Approximate values: calculated results with some random noise added.

For the point defect Zn(Si) in diamond cubic Si (remark: at or just beyond a band edge in HSE06), approximate r2SCAN meta-GGA gives the transition level above valence band (+1/0) as about -0.4 eV.
With the approximate HSE06 hybrid DFT functional, the segregation energy (from the interior of In0.5Al0.5P) for Fe replacing Al, Ga or In at the interface of In₀.₅Al₀.₅P grown on (001) In₀.₅Ga₀.₅P (incorporated dose: 1.55x10^14 at/cm2) works out to about -0.09 eV.
Here the migration barrier (in all three dimensions) for P-vacancy-assisted migration of P-site As in GaP (F4̄3m, no. 216, zinc-blende, q = -1) is given by approximate r2SCAN meta-GGA as 2.90 eV.
The entry for the 2D heterostructure GaSe/PtSeTe records the approximate r2SCAN+rVV10 with HSE06 band edges electron barrier from the lower sheet into the upper as about 0.6 eV.
Turning to the 2D heterostructure HfNI/PtSe₂, the approximate r2SCAN+rVV10 with HSE06 band edges electron barrier from the lower sheet into the upper amounts to 0.67 eV.
Next is a nearest-neighbor Cl(C)–V(Si) pair in 4H-SiC (remark: v_Si can rearrange into a lower defect), where approximate HSE06 hybrid DFT puts the binding energy (positive if they attract) (between neutral defects) at 7.39 eV.
Property: upper bound on the migration barrier (in all three dimensions); system: interstitial Au (Auᵢ) diffusion in YOF (R3̄m, no. 166, rhombohedral, q = -1) (remark: In r2SCAN a form with the displaced host atom further from the guest, or the host further rearranged, lies up to 0.4 eV below the lowest compact form); approximate r2SCAN meta-GGA value: about 2.06 eV.
In this work, the partition energy (inside In0.25Ga0.75As less inside GaAs) for interstitial H at the In₀.₂₅Ga₀.₇₅As/GaAs(001) interface (incorporated dose: 1.56x10^14 at/cm2) at the approximate HSE06 hybrid DFT level is -0.2 eV.
Question: For Sn for Si in plane 3 (site 1, with 4 Si as neighbours) at a contact of amorphous Ti0.50Si0.50 on Si, sample 11, what is the shift of the electron barrier in approximate HSE06 + SOC? Answer: about 0.04 eV.
For a system consisting of Be on Al's site next to a vacancy of Al in wurtzite AlN (P63mc) (remark: Be_Al–v_Al can rearrange into a lower defect; v_Al can rearrange into a lower defect), the approximate HSE06 hybrid DFT binding energy (positive if they attract) (Be_Al(-1) + v_Al(0) → Be_Al–v_Al(-1)) is about 0.46 eV.
Within the approximate HSE06 hybrid DFT approximation, the migration barrier (along [0 0 1]) for F migration by the interstitial mechanism in ZrSiO4 (I41/amd, zircon-type, charge -1) takes the value about 0.3 eV.
With the approximate HSE06 hybrid DFT functional, the binding energy (positive if they attract) (La_Hf(-1) + P_Si(-3) → La_Hf–P_Si(-4)) for a nearest-neighbor La(Hf)–P(Si) pair in hafnon (HfSiO₄) (remark: La_Hf–P_Si(-4) has rearranged away from the named sites; some electrons of La_Hf–P_Si(-4) may be the host's own; La_Hf–P_Si(-4) may not be converged; some electrons of P_Si(-3) may be the host's own) works out to -0.55 eV.
[approximate r2SCAN (VASP, unrelaxed, k points: 4, spin orbit: False)] The shift of the electron barrier for B for Si in plane 2 (site 4, with 2 Hf and 4 Si as neighbours) at a contact of amorphous Hf0.50Si0.50 on Si, sample 3 is -0.12 eV.
Density functional theory with approximate r2SCAN meta-GGA puts the migration barrier (within the (0 0 1) plane) for F migration by the interstitial mechanism in WS2 (P63/mmc, bulk 2H, charge -1) (remark: r2SCAN's barrier changed by -0.12 eV from the smaller supercell to the larger, so it may not be converged in the cell's size) at 1.26 eV.
Here the hole barrier from the lower sheet into the upper for BN on SnS (remark: this method failed a lab check: barrier for holes) is given by approximate r2SCAN+rVV10 with HSE06 band edges as 1.5 eV.
Q: What is the approximate r2SCAN meta-GGA transition level above valence band (+1/0) for a nearest-neighbor P(Si)–V(O) pair in alpha-quartz SiO₂ (P3₂21, no. 154)? A: about 4.84 eV.
The table lists the approximate HSE06 hybrid DFT migration barrier (in all three dimensions) for O-vacancy-assisted migration of O-site N in Sc₂O₃ (Ia3̄, no. 206, bixbyite, q = -1) as about 2.96 eV.
What does approximate r2SCAN meta-GGA give for the segregation energy (from the interior of Si) of an interstitial hydrogen impurity at the film-substrate interface of Si₀.₇₅Ge₀.₂₅ on Si(110) (incorporated dose: 0.6x10^14 at/cm2) (remark: the alloy is an ordered stand-in)? about 0.03 eV.
